# A fitted model's guesses for possibly hypothetical materials

[ML-DFT (r2SCAN)] monoclinic BiZn8In7Al8O32 (C2/m): electronic part of the relative permittivity (εel) = 3.89